Panel (b): BaLiYTe3, room-temperature ML-estimated band gap energy 2.04 electronvolts. The ML-estimated band gap energy of Zn0.05Ga0.95Sb0.98Te0.02 (room temperature) is 0.8 eV. Example 2.3. AsSRh has an ML-estimated E_g of 1.08 eV. The ML-estimated bandgap of LaCoSe3 takes the value 0.40 eV.